Machine-learning estimates for real and hypothetical materials.

Ge$_{12}$Si$_{15}$Se$_{73}$ glass by an ML model of a learned potential -> density 3.49 g/cm³